At the ML-r²SCAN level, Li2HgSnO2S2 (space group Fmm2) (at 300 K) shows a median τ of heat-carrying phonons of 5.1 ps.
According to ML-r²SCAN+U, monoclinic Sr₂MnTaO₆ (space group P2₁/c, no. 14) (calculated at 300 K) has a median τ of heat-carrying phonons of 5.0 ps.
At the ML-r²SCAN level, trigonal YHgIO₆ (space group P312, no. 149) (calculated at 300 K) shows a median τ of heat-carrying phonons of 10.2 ps.
According to ML-r²SCAN, tetragonal Na₂SnF₆ (space group P4₂/mnm, no. 136) (calculated at 300 K) has a median τ of heat-carrying phonons of 4.3 ps.
According to ML-r²SCAN+rVV10, orthorhombic Zn₂P₂O₆ (space group Ibam, no. 72) (calculated at 300 K) has a median τ of heat-carrying phonons of 5.3 ps.
According to ML-r²SCAN+U, NiSc2TiO6 (space group R3) (at 300 K) has a median τ of heat-carrying phonons of 11.8 ps.
According to ML-r²SCAN+U, monoclinic Ge₃(BO₃)F₃ (space group Pm, no. 6) (calculated at 300 K) has a median τ of heat-carrying phonons of 5.9 ps.
At the ML-r²SCAN+rVV10 level, monoclinic H₂S₃ (space group C2/m, no. 12) (calculated at 300 K) shows a median τ of heat-carrying phonons of 2.28 ps.
According to ML-r²SCAN+U, triclinic Na₇LiNp₄O₁₂ (space group P1, no. 1) (calculated at 300 K) has a median τ of heat-carrying phonons of 10.3 ps.
According to ML-r²SCAN, tetragonal Ag₆SiO₄(SO₄) (space group I4₁/amd, no. 141) (calculated at 300 K) has a median τ of heat-carrying phonons of 4.9 ps.
According to ML-r²SCAN+U, rhombohedral Fe₂ICrO₆ (space group R3, no. 146) (calculated at 300 K) has a median τ of heat-carrying phonons of 16.8 ps.
According to ML-r²SCAN, monoclinic Sr₂Ni₂ZrO₅ (space group C2/m, no. 12) (calculated at 300 K) has a median τ of heat-carrying phonons of 5.2 ps.